Estimated by a model fitted to DFT

1. Sc5Ge3(0001) on top of trigonal La2O3(01-11): ML-r²SCAN+rVV10 (remark: this method failed a lab check: work of separation) ideal work of separation 1.47 J m⁻²
2. Au(001) on Ti5Si3(10−10) (Mn5Si3 structure): ML-r²SCAN+rVV10 (remark: this method has passed no lab check, and failed one on pairs that react) ideal work of separation 3.24 J m⁻²
3. Fm-3m Pd(100) on Fm-3m NaI(100): ML-r²SCAN+rVV10 (remark: this method failed a lab check: work of separation) ideal work of separation 0.92 J m⁻²
4. W2C(010) on top of TiAl(001): ML-r²SCAN+rVV10 ideal work of separation 5.39 J m⁻²
5. CaTi2O4(001) on top of HfRu(100): ML-r²SCAN+rVV10 ideal work of separation 2.6 J m⁻²
6. ZrPtGe(100) on top of ScPt(110): ML-r²SCAN+rVV10 ideal work of separation 2.9 J m⁻²
7. SnO2(110) on top of YNiSb(110): ML-r²SCAN+rVV10 ideal work of separation 1.77 J m⁻²
8. FeNi3(100) on top of V2AlC(0001): ML-r²SCAN+rVV10 ideal work of separation 6.05 J m⁻²